amorphous SiO$_2$/HfO$_2$ interface modified by an oxide layer of 50 at.% Eu and 50 at.% Gd on a cation basis by ML-r2SCAN meta-GGA (remark: a learned potential made the glass; this method failed a lab check; the HfO2 is largely crystalline) => Vth change -0.451 V
GeSe(001) on top of CaSb$_2$O$_6$(10$\bar{1}$1), coincidence cell 3 by ML-r2SCAN+rVV10 (remark: this method failed a lab check) => work of separation W$_{sep}$ 0.66 J m⁻²